A machine-learned model estimated all of the following values to approximate the stated functional; they are not calculations or measurements. Some random noise has been added.

ML-estimated r2SCAN+rVV10 | Cu(111) on β-gallia-structured Ga2O3(100) with 5.7 Al atoms per square nanometre between them (remark: this method failed a lab check: a work of adhesion's change between two substrates) | work of separation after relaxation | 1.8 J/m²
At the ML-estimated r²SCAN level, the work of separation after relaxation for Al(111)/ε-TaN-structured TaN(11-20) with 8.4 atoms/nm² of Cl between film and substrate (remark: not checked against measurements) is about 0.2 J/m².
Entry for Al(111) on B-ended VB2(0001) with 1.1e15 atoms/cm² of B where the two meet (remark: not checked against measurements): ML-estimated r²SCAN work of adhesion (energy per area to part the interface into relaxed surfaces, leaving the impurity where the energy is lower) = 1.4 J/m².
Estimated separation energy per unit area (after relaxation, impurity kept on the side that minimizes the energy) for the Nb(110)/TiAl-ended Ti3AlN(111) interface after the addition of 0.58 ML of Ti (remark: this method has passed no lab check, and failed one on pairs that react) (ML-estimated r2SCAN+rVV10): 3.5 J/m².
Our ML-estimated r²SCAN estimate of the relaxed work of adhesion for Au(111) on Ta-ended Ta2N(0001) with N at 0.85 monolayer coverage where the two meet (remark: not checked against measurements) is 0.33 J/m².
With ML-estimated r²SCAN, the relaxed work of separation (impurity left on the energetically preferred surface) for the CuZn(110)/Mo2C(111) stack with S at a dose of 2.0e14 cm^-2 between the layers (remark: not checked against measurements) is 1.3 J/m².
For Nb2C(01-12) coated with Au(001), with an amount of C equivalent to 0.93 ML at the boundary (remark: this method has passed no lab check, and failed one on pairs that react), the ML-estimated r2SCAN+rVV10 separation energy per unit area (after relaxation, impurity kept on the side that minimizes the energy) is 1.5 J/m².
